# A fitted model's guesses (not calculations)

When amorphous In-Al-Ga-Zn-O (cation ratio In:Al:Ga:Zn = 60:30:6:4) is calculated with ML-r²SCAN with HSE06's shift (remark: a learned potential made the glass; this method failed a lab check), the refractive index at 633 nm is 1.97. We ran ML-r²SCAN with HSE06's shift on amorphous Si$_{22}$Al$_5$Ti$_{5.4}$B$_{3.6}$O$_{56.3}$N$_{7.7}$ (remark: a learned potential made the glass; this method failed a lab check) and found that its refractive index at 633 nm is 1.67. We ran ML-r²SCAN with HSE06's shift on amorphous Si55La32Pd13 oxynitride with 55% N (remark: a learned potential made the glass; this method failed a lab check) and found that its refractive index at 633 nm is 2.11. We ran ML-r²SCAN with HSE06's shift on amorphous In-Hf-Ga-Zn-O (cation ratio In:Hf:Ga:Zn = 55:16:15:14) (remark: a learned potential made the glass; this method failed a lab check) and found that its refractive index at 633 nm is 2.06. We ran ML-r²SCAN with HSE06's shift on amorphous (Si$_{0.52}$Zr$_{0.48}$)O$_2$ (remark: a learned potential made the glass; this method failed a lab check) and found that its refractive index at 633 nm is 1.80. When amorphous Si-Nb-B-O (cation ratio Si:Nb:B = 64:31:5) is calculated with ML-r²SCAN with HSE06's shift (remark: a learned potential made the glass; this method failed a lab check), the refractive index at 633 nm is 1.66. When amorphous Si-B-Zr-O (cation ratio Si:B:Zr = 61:35:4) is calculated with ML-r²SCAN with HSE06's shift (remark: a learned potential made the glass; this method failed a lab check), the refractive index at 633 nm is 1.48. We ran ML-r²SCAN with HSE06's shift on amorphous Zn68Ga19Sn13 oxide (remark: a learned potential made the glass; this method failed a lab check) and found that its refractive index at 633 nm is 2.03. When amorphous Zr-Al-Hf-Si-O (cation ratio Zr:Al:Hf:Si = 34:31:24:11) is calculated with ML-r²SCAN with HSE06's shift (remark: a learned potential made the glass; this method failed a lab check), the refractive index at 633 nm is 1.96. We ran ML-r²SCAN with HSE06's shift on amorphous Ti-Bi-O (cation ratio Ti:Bi = 52:48) (remark: a learned potential made the glass; this method failed a lab check) and found that its refractive index at 633 nm is 2.42. We ran ML-r²SCAN with HSE06's shift on amorphous Ta-Nb-Hf-Al-O (cation ratio Ta:Nb:Hf:Al = 46:27:22:5) (remark: a learned potential made the glass; this method failed a lab check) and found that its refractive index at 633 nm is 2.09. When amorphous (Zr$_{0.76}$Si$_{0.24}$)O$_2$ is calculated with ML-r²SCAN with HSE06's shift (remark: a learned potential made the glass; this method failed a lab check), the refractive index at 633 nm is 2.03.